Q: What does ML-DD-RSH-CAM give for a nitrogen atom occupying a selenium lattice site in gallium(II) selenide (space group P6₃/mmc) (remark: further charges may be stable)?
A: The transition level above valence band (0/-1) is 0.58 eV.

Task: estimate the ML-r²SCAN with HSE06 band edges result for W on Nb's site in Cu3NbS4 (space group P-43m) (remark: further charges may be stable).
Answer: transition level above valence band (+1/0) 1.80 eV

Q: What does an ML model of a dielectric-dependent hybrid + SOC give for β-Al1.5In0.5O3/β-Al0.75Ga1.25O3 on β-AlIn0.25Ga0.75O3(−201) (remark: this method failed a lab check)?
A: The electron barrier from the first layer into the second is -0.41 eV.

Task: estimate the ML-r²SCAN+rVV10 with HSE06 band edges result for I4̄2m Cu₂CdSnTe₄(001)/Pnma CaTiO₃(010).
Answer: valence offset (film less substrate) 2.60 eV

Q: What does ML-DFT-r2SCAN give for Ca₂Rh₂Si₃Ga (space group Cm)?
A: The shear modulus is 50 GPa.

Q: What does ML-DFT-r2SCAN give for Hf5Si3 on Si(001), with segregated Zn?
A: The interface energy is 0.98 J/m².

Q: What does ML-r²SCAN+U give for CuMnWO₆ (space group P4₂nm)?
A: The electron effective mass is 2.47 m_e.

Q: What does ML-DFT-r2SCAN give for KY(CN2)2 (space group Pbcn)?
A: The hole mass is 2.05 m_e.

Q: What does ML-r²SCAN+rVV10 with HSE06 band edges give for Cd(0001) deposited on Si₂N₂O(010)?
A: The electron barrier is 4.14 eV.

Q: What does ML-r²SCAN+rVV10 give for Y₂Cu₄Sb₅ (space group I4/mmm)?
A: The formation energy is -0.47 eV/atom.

Task: estimate the ML-r²SCAN+rVV10 with HSE06 band edges result for Cd(0001) deposited on Ca-terminated CaSnO₃(010).
Answer: electron barrier 0.71 eV

Q: What does ML-r²SCAN+rVV10 give for Pm3̄n V₃Si(110)/F4̄3m InP(100) (remark: this method failed a lab check)?
A: The work of separation is 3.89 J/m².

Q: What does ML-RPBE give for the (130) surface of Nb₃AlC (space group Cmcm)?
A: The adsorption energy of C by RPBE is 1.06 eV.

Q: What does ML-DFT-r2SCAN give for amorphous Ni54B26W20 (remark: a learned potential made the glass)?
A: The formation energy is -0.04 eV/atom.

Task: estimate the ML-r²SCAN+rVV10 result for CaPb₄Se₅ (space group P4/mmm).
Answer: formation energy -1.00 eV/atom

Task: estimate the ML-r²SCAN+rVV10 result for C₁₂H₁₄CdTe₂N₂ (space group P2₁/c).
Answer: estimated band gap 2.65 eV

Q: What does ML-DFT-r2SCAN give for crystalline TaRuN2 on amorphous HfSiO4 (remark: a learned potential made the glass; this method failed a lab check)?
A: The effective work function is 4.97 eV.

Q: What does ML-DFT-r2SCAN give for the (102) surface of Cu₂HgSiSe₄ (space group I4̄2m)?
A: The ionization potential is 5.17 eV.

Q: What does ML-r²SCAN+rVV10 give for Mo₂Be₃Si (space group P6₃/mmc)?
A: The formation energy is -0.35 eV/atom.

Q: What does ML-DFT-r2SCAN give for a crystalline HfVN₂ gate electrode on a-Al₂O₃ (remark: a learned potential made the glass)?
A: The unrelaxed work of separation is 1.71 J/m².

Q: What does ML-DFT-r2SCAN give for GaHf₂MoN₅ (space group P3)?
A: The estimated band gap is 0.00 eV.

Q: What does ML-DFT-r2SCAN give for amorphous Mo₅₀Co₄₂B₈ alloy (remark: a learned potential made the glass)?
A: The density is 9.51 g/cm³.

Q: What does ML-r²SCAN+rVV10 give for Cmcm La₃TaO₇(100)/Pm3̄m SmRh(110) (remark: this method failed a lab check)?
A: The work of separation is 1.50 J/m².

Q: What does ML-DFT-r2SCAN give for a-(Bi₂O₃)₀.₄₀₈(PbO)₀.₃₈(BaO)₀.₂₁₁ (remark: a learned potential made the glass)?
A: The static dielectric constant is 18.8.